At the ML model of a dielectric-dependent hybrid with spin–orbit coupling level, β-Al0.5In0.25Ga1.25O3/β-AlIn0.5Ga0.5O3 on β-Al0.25In0.25Ga1.5O3(001) (remark: this method failed a lab check) shows a valence band lineup (β-Al<sub>0.5</sub>In<sub>0.25</sub>Ga<sub>1.25</sub>O<sub>3</sub> measured from β-AlIn<sub>0.5</sub>Ga<sub>0.5</sub>O<sub>3</sub>) of 0.08 eV. At the ML model of a dielectric-dependent hybrid with spin–orbit coupling level, β-Al1.25Ga0.75O3/β-Al1.5In0.5O3 on β-Al0.5Ga1.5O3(−201) (remark: this method failed a lab check) shows a valence band lineup (β-Al<sub>1.25</sub>Ga<sub>0.75</sub>O<sub>3</sub> measured from β-Al<sub>1.5</sub>In<sub>0.5</sub>O<sub>3</sub>) of -0.29 eV.